Approximate values from a learned model.

With ML-r²SCAN, we obtain for CsAl3As2S2 in P-4m2 a largest harvesting figure of 0.05 GPa.
Calculations on P₂S₅ in Fdd2, #43 with ML-r²SCAN+rVV10 and r²SCAN yield a largest harvesting figure of 0.25 GPa.
With ML-r²SCAN, we obtain for Ni₃Al₁₄Te₂₄ in Cm, #8 a largest harvesting figure of 0.19 GPa.
Calculations on Mg₃Be₃ZnCdSe₈ in P4mm, #99 with ML-r²SCAN+rVV10 and r²SCAN yield a largest harvesting figure of 0.32 GPa.
Calculations on PrSI in P6₃mc, #186 with ML-r²SCAN+rVV10 and r²SCAN yield a largest harvesting figure of 0.25 GPa.
With ML-r²SCAN and HSE06, we obtain for GdSc₃O₆ in C2, #5 a largest harvesting figure of 0.25 GPa.
Calculations on Al2In4B2Te3S4 in P312 with ML-r²SCAN yield a largest harvesting figure of 0.24 GPa.
With ML-r²SCAN, we obtain for LaScO₂(CN₂) in P3m1, #156 a largest harvesting figure of 1.14 GPa.